Estimates from a network trained on simulations (not calculations)

At the ML-r2SCAN+rVV10 level, the silver bismuth selenide (111) surface (Fd-3m) shows an ionization potential of 4.70 eV.

At the ML-r²SCAN level, the (100) surface of RbZn2Si3O8(OH) (P-1) shows an ionization potential of 6.54 eV.

At the ML-r2SCAN+rVV10 level, the (10-14) surface of Bi4SeS5 (R-3m) shows an ionization potential of 5.25 eV.

According to ML-r2SCAN+rVV10, the Ba4Cd2Sb2S3 (0001) surface (P-3m1) has an ionization potential of 4.41 eV.

According to ML-r2SCAN+rVV10, the Na2InGe4As7 (100) surface (Pmn2_1) has an ionization potential of 4.11 eV.

According to ML-r2SCAN+rVV10, the (100) surface of K2UNp2S6 (C2/m) has an ionization potential of 2.74 eV.

According to ML-r²SCAN, the Ba2BiAlS5 (1-12) surface (P1) has an ionization potential of 5.19 eV.

According to ML-r²SCAN, the Ca2In2O5 (010) surface (Ima2) has an ionization potential of 6.04 eV.

According to ML-r2SCAN+rVV10, the In4SnSe8 (001) surface (P-4) has an ionization potential of 5.78 eV.

According to ML-PBEsol, the Pr5GdO8 (0001) surface (P3m1) (remark: 4f levels left out) has an ionization potential of 3.56 eV.

According to ML-r²SCAN, the ScSbO4 (10-10) surface (P31m) has an ionization potential of 7.29 eV.

According to ML-r²SCAN, the ThHf2O6 (0001) surface (P-31m) has an ionization potential of 6.27 eV.

According to ML-r²SCAN, the (011) surface of Mg(N3)2 (Fddd) has an ionization potential of 6.77 eV.

At the ML-r2SCAN+rVV10 level, the high-pressure orthorhombic iron tetraphosphide (301) surface shows an ionization potential of 5.26 eV.

At the ML-r2SCAN+rVV10 level, the LiMg2InS4 (113) surface (P4/mmm) shows an ionization potential of 5.61 eV.

At the ML-r²SCAN level, the NaLuO2 (0001) surface (R-3m) shows an ionization potential of 2.38 eV.

At the ML-r²SCAN level, the HgCd4S5 (310) surface (I4/m) shows an ionization potential of 5.38 eV.

At the ML-r²SCAN level, the RbMoO2F3 (011) surface (Imma) shows an ionization potential of 7.19 eV.

According to ML-r2SCAN+rVV10, the (100) surface of MnSiS (P213) has an ionization potential of 5.10 eV.

According to ML-r²SCAN, the Y3AuO6 (010) surface (C2/m) has an ionization potential of 5.27 eV.

According to ML-r²SCAN, the Sr3NaTeO6F (001) surface (P2_1/m) has an ionization potential of 4.33 eV.

According to ML-r2SCAN+rVV10, the (001) surface of Ba2NdBiO5 (P21) (remark: 4f levels left out) has an ionization potential of 3.74 eV.

At the ML-r²SCAN level, the (011) surface of CsNa2Bi3Te3Se3 (P1) shows an ionization potential of 4.85 eV.

At the ML-r²SCAN level, the MoAs2O7 (001) surface (P2_1/c) shows an ionization potential of 7.97 eV.

At the ML-r2SCAN+rVV10 level, the CdBiAsTe (11-20) surface (R3m) shows an ionization potential of 4.93 eV.

At the ML-r2SCAN+rVV10 level, the uranium nitride bromide (010) surface (Cc) shows an ionization potential of 4.13 eV.

According to ML-r2SCAN+rVV10, the (011) surface of SnTaO2N (P-1) has an ionization potential of 5.53 eV.

At the ML-r2SCAN+rVV10 level, the Li2SrSnO4 (102) surface (I-42m) shows an ionization potential of 5.22 eV.

According to ML-r²SCAN, the chromium antimonate (100) surface (I4_1md) has an ionization potential of 6.47 eV.

At the ML-r²SCAN level, the HfSnO3 (11-20) surface (R3m) shows an ionization potential of 5.29 eV.

At the ML-r2SCAN+rVV10 level, the KYP2Se6 (100) surface (P2_1/c) shows an ionization potential of 5.61 eV.

At the ML-r2SCAN+U level, the Na3MnO4 (110) surface (Pmn2_1) shows an ionization potential of 3.80 eV.